Rough figures, taken from calculations and perturbed at random

| formula | case | method | diffusion barrier (within the (0 0 1) plane) [eV] |
|---|---|---|---|
| GaN | interstitial Ti atoms with charge +3, wurtzite, unpaired electrons: 1 | approximate HSE06 | 2.34 |